1. AsLiMnS₃ (P4₃22): ML-r²SCAN electron DOS mass mde 1.96 mₑ